ML-evGW0 gives Rb4Ni2Te5S in P1 a predicted band gap E<sub>g</sub> of 1.15 eV.
ML-RPBE predicts that the (10-11) face of hexagonal CoCuDy<sub>2</sub>Zn<sub>4</sub> in No. 176 has a DFT (RPBE) adsorption energy for S* of -2.47 eV.
ML-DFT-r2SCAN predicts that a neutral manganese vacancy defect (Vac<sub>Mn</sub>) in tetragonal Ge<sub>4</sub>La<sub>2</sub>MnZn<sub>3</sub> in No. 115 (Mn-rich) has an energy of formation of 0.18 eV.
ML-r2SCAN+rVV10 predicts that glassy silicon calcium boron oxynitride (Ca/(Si+Ca+B) = 0.29, B/(Si+Ca+B) = 0.11, N/(N+O) = 0.19) (remark: a learned potential made the glass) has a material density of 2.64 g/cm^3.
ML-HSE06 + spin-orbit coupling predicts that a ZnSSe (Se content 43.75%)/Zn<sub>0.75</sub>Cd<sub>0.25</sub>Se<sub>0.9375</sub>Te<sub>0.0625</sub> heterostructure on a (001) ZnS<sub>0.9375</sub>Se<sub>0.0625</sub> substrate (remark: this method failed a lab check) has a band offset CBM(second layer) − CBM(first layer) of -0.39 eV.
ML-r2SCAN and r2SCAN+rVV10 predicts that monoclinic CeLaRb<sub>2</sub>Te<sub>4</sub> in No. 10 has an ε<sub>∞</sub> of 5.27.
ML-r2SCAN+rVV10 with HSE06 band edges gives the cubic Ta(110)/rhombohedral IrF<sub>3</sub>(0001) interface (remark: this method failed a lab check) an n-type Schottky barrier height of 1.65 eV.
ML-DFT-r2SCAN gives a dilute Au solute in hexagonal Al in No. 194 a heat of solution ΔH<sub>sol</sub> from the pure element of -0.35 eV.
ML-DFT-r2SCAN gives a dilute Pd solute in tetragonal Si in No. 141 a heat of solution ΔH<sub>sol</sub> from the pure element of -0.32 eV.
ML-DFT-r2SCAN predicts that the (010) face of monoclinic Al<sub>3</sub>Ga<sub>2</sub>HfMgZr in No. 6 has a workfunction of 4.05 eV.
ML-r2SCAN with hybrid band edges gives amorphous Sn0.6Tb0.4O1.8 on GaSb (remark: a learned potential made the glass; this method failed a lab check; 4f levels left out) a conduction band discontinuity (barrier for electrons) of 0.09 eV.
ML-r2SCAN+rVV10 predicts that rhombohedral ClHReTe in No. 160 (at 300 K) has a lattice thermal conductivity κ<sub>pure</sub> of isotopically pure material of 13.0 W/(m·K).
ML-DFT-r2SCAN predicts that a neutral yttrium vacancy defect (Vac<sub>Y</sub>) in monoclinic Co<sub>2</sub>Si<sub>3</sub>Sn<sub>3</sub>Y<sub>6</sub> in No. 12 (Y-rich) has an energy of formation of 3.03 eV.
ML-DFT-r2SCAN predicts that triclinic Al<sub>2</sub>C<sub>7</sub>Ta<sub>4</sub>U<sub>4</sub> in No. 2 has a ρ(300 K) of 106 micro-ohm cm.
ML-r2SCAN+rVV10 with HSE06 band edges predicts that hexagonal InGaO<sub>3</sub>(0001) covered by cubic SrTiO<sub>3</sub>(100) has a band offset VBM(film) − VBM(substrate) of 1.03 eV.
ML-r2SCAN+rVV10 with HSE06 band edges predicts that R-3m GeSb2Te4(0001) on I41/a SrZnF4(001) has a band offset VBM(film) − VBM(substrate) of 5.30 eV.
ML-DFT-r2SCAN predicts that monoclinic C<sub>8</sub>Mo<sub>4</sub>Zn<sub>2</sub>Zr in No. 10 has a predicted band gap E<sub>g</sub> of 0.00 eV.
ML-DFT-r2SCAN predicts that the Pt host with S solute at T = 400 K has a grain boundary segregation free energy of -1.29 eV.
ML-r2SCAN and r2SCAN+rVV10 predicts that trigonal CaPo<sub>3</sub>Sr<sub>2</sub> in No. 164 has a static k value of 11.6.
ML-r2SCAN+D3 predicts that glassy Si<sub>0.12</sub>As<sub>0.06</sub>Sb<sub>0.08</sub>Te<sub>0.52</sub>S<sub>0.22</sub> (remark: a learned potential made the glass) has a form. energy of -0.12 eV/atom.
ML-r2SCAN+rVV10 gives a neutral indium vacancy defect (Vac<sub>In</sub>) in tetragonal In<sub>3</sub>SeTe<sub>2</sub> in No. 139 (In-rich) an energy of formation of 0.12 eV.
ML-DFT-HSE06 predicts that Mo on V's site in V2O3(SO4)2 in C2/c (remark: further charges may be stable) has a (+1/0) level relative to the valence band maximum of 2.17 eV.
ML-HSEsol predicts that monoclinic N<sub>4</sub>PoTeTi<sub>4</sub> in No. 13 has a predicted band gap E<sub>g</sub> of 0.13 eV.
ML-DFT-r2SCAN predicts that Os and O on each other's sites in cubic Ir<sub>2</sub>O<sub>10</sub>Os<sub>3</sub> in No. 216 (charge: 0) has a close anti-site pair energy of 6.52 eV.